Calculated results with some random noise added

When W at a site normally held by Mo in the first coordination shell of F at a site normally held by S in bulk 2H-MoS2 is calculated with approximate HSE06, the fixed-charge binding energy (q = 0) is -0.19 eV.